Approximate values: calculated results with some random noise added.

The valence-band edge of InAs above that of GaSb that approximate DFT-r2SCAN assigns to the interface of InAs on GaSb(001) is about -0.49 eV.
At the approximate PBE0 level, the binding energy E_b (Be_B^{-1} + Si_B^{-1} -> (Be_B-Si_B)^{-2}, > 0 is attractive) for Be on B's site next to Si on B's site in h-BN (P63/mmc) (remark: Be_B–Si_B(-2) may not be converged) is 0.09 eV.
Applied to B at the Be position complexed with B at the Be position in bromellite (BeO) (remark: the host may rearrange around B_Be–B_Be(-4); B_Be–B_Be(-4) may not be converged), approximate PBE0 gives the binding energy E_b (B_Be^{-3} + B_Be^{-1} -> (B_Be-B_Be)^{-4}, > 0 is attractive) as about 2.13 eV.
The approximate PBE0 number for the (+3/+2) thermodynamic transition level above the valence band edge of the N interstitial complexed with Ta at the Hf position in baddeleyite-type HfO2 (remark: Ta_Hf–N_i can rearrange into a lower defect) is about 1.91 eV.
Estimated binding energy E_b (neutral defects, > 0 is attractive) for Zn at the In position complexed with W at the In position in cubic In2O3 (approximate DFT-HSE06): about 3.14 eV.
With exchange and correlation described by approximate DFT-HSE06, the migration barrier height along [1 0 1] for Mn_i migration in monoclinic HfO2 (q=+2, unpaired electrons: 3) (remark: If the spin changes on the way, to 5 unpaired electrons, the barrier in r2SCAN could be as low as 2.97 eV; If the spin changes on the way, to 5 unpaired electrons, the barrier in HSE06 could be as low as 2.69 eV) is 3.72 eV.
Evaluating the lowest energy found at a separation of 4.54 Å relative to the nearest-neighbor pair (charge state -1) for Zr at the Hf position complexed with In at the Hf position in m-HfO2 with approximate DFT-r2SCAN gives about -0.07 eV.
The approximate DFT-r2SCAN upper bound on the 3D migration barrier for Ar_i migration in zircon-type HfSiO4 (q=0) is 3.10 eV.
For the electron SBH shift for substitutional Se on Si site 19, coordinated by 7 Ti, 1 Ge and 1 Si, in the amorphous layer at the Ti0.50(Si,Ge)0.50/Si0.5Ge0.5 interface (wide sample 2), the approximate r2SCAN (VASP, relaxed) value is about -0.05 eV.
We report the approximate DFT-HSE06 binding energy E_b (neutral defects, > 0 is attractive) for an Al vacancy complexed with Ga at the Al position in theta-Al2O3 (C2/m, no. 12) as -0.05 eV.
For the ΔG_seg (bulk → GB) for molybdenum in cobalt at 400 K, the approximate DFT-r2SCAN value is about -0.39 eV.
Next is Ga substituting for Si in plane 3 (site 1, 4 Si neighbors) at the a-Ti0.50Si0.50/Si interface, sample 2, where approximate r2SCAN (Ansatz, on VASP's structure, k points: 4) puts the electron SBH shift at 0.29 eV.
